Rough figures, taken from calculations and perturbed at random

Crystal & Space group & Case & Method & Remark & Result \\
\hline
α-Al$_2$O$_3$ & R$\bar{3}$c & carbon replacing oxygen complexed with fluorine replacing oxygen & approximate HSE06 & C_O–F_O(-1) has rearranged away from the named sites & (3−/−) level relative to the valence band maximum 8.04 eV \\
m-HfO$_2$ & - & sulfur replacing oxygen complexed with an interstitial nitrogen atom & approximate HSE06 & S_O–N_i(+1) can rearrange into a lower defect; S_O–N_i can rearrange into a lower defect; N_i can rearrange into a lower defect; a level of S_O–N_i may be missing & binding energy for Fermi level in the middle of the gap (positive if bound) 0.44 eV \\
GaN & - & carbon replacing gallium complexed with germanium replacing gallium & approximate HSE06 & - & (+/2+) level relative to the valence band maximum 2.68 eV \\
Ga2O3 & C2/m & Sn migration by the interstitial mechanism, β-phase, charge +4 & approximate r2SCAN & r2SCAN's barrier changed by +0.36 eV from the smaller supercell to the larger, so it may not be converged in the cell's size; In r2SCAN a form with the displaced host atom further from the guest, or the host further rearranged, lies up to 0.5 eV below the lowest compact form & E$_{mig}$ along [0 0 1] 1.36 eV \\
monoclinic O$_2$Zr & P2$_1$/c & hafnium replacing zirconium complexed with an oxygen vacancy & approximate HSE06 & - & binding energy for Hf$_{Zr}$[0] + V$_{O}$[−] ⇌ (Hf$_{Zr}$–V$_{O}$)[−] (positive if bound) 0.69 eV \\
AlN & - & magnesium replacing aluminum complexed with zinc replacing aluminum & approximate HSE06 & - & (2−/−) level relative to the valence band maximum 1.45 eV \\
AlAs & - & titanium diffusing interstitially, singly positive, unpaired electrons: 3 & approximate r2SCAN & - & energy barrier for three-dimensional migration 1.92 eV \\
hexagonal La$_2$O$_3$ & P$\bar{3}$m1 & zirconium–vacancy pair moving on the lanthanum sublattice, doubly negative & approximate HSE06 & - & migration energy in the (0 0 1) plane 1.11 eV \\